β-lithium orthovanadate, for T = 300 K by ML-r²SCAN => isotopically pure κ$_{ph}$ 15.1 W/mK
SrMn(BO3)2 (R-3), at 300 K by ML-r2SCAN+U => isotopically pure κ$_{ph}$ 9.4 W/mK
ZrSnBi$_{2}$Te$_{6}$Au$_{2}$ (P-1) by ML-r2SCAN+rVV10 => isotopically pure average lattice thermal conductivity at room temperature (r2SCAN, BTE) 0.53 W/mK
lanthanum disulfide (LaS$_{2}$) (P2$_{1}$/c), for T = 300 K by ML-r²SCAN => isotopically pure κ$_{ph}$ 2.86 W/mK
Ca$_{2}$SrIn$_{2}$As$_{4}$ (C2/m), for T = 300 K by ML-r2SCAN+rVV10 => isotopically pure κ$_{ph}$ 1.53 W/mK
Ga4GeSb2Se (I-4) by ML-r2SCAN+rVV10 => isotopically pure average lattice thermal conductivity at room temperature (r2SCAN, BTE) 10.4 W/mK
CdAs$_{2}$S$_{4}$ (C2/m) by ML-r2SCAN+rVV10 => isotopically pure average lattice thermal conductivity at room temperature (r2SCAN, BTE) 2.08 W/mK
gallium orthoarsenate (GaAsO$_{4}$) (P2/c), for T = 300 K by ML-r²SCAN => isotopically pure κ$_{ph}$ 15.6 W/mK
Cs$_{2}$RhAgH$_{6}$ (P-3m1), for T = 300 K by ML-r²SCAN => isotopically pure κ$_{ph}$ 1.86 W/mK
DyNpO$_{4}$ (P-1) by ML-r²SCAN => isotopically pure average lattice thermal conductivity at room temperature (r2SCAN, BTE) 5.2 W/mK
RhTeCl (C2/m), for T = 300 K by ML-r2SCAN+rVV10 => isotopically pure κ$_{ph}$ 10.5 W/mK
Mg2CdZnTe4 (Cm), at 300 K by ML-r2SCAN+rVV10 => isotopically pure κ$_{ph}$ 5.2 W/mK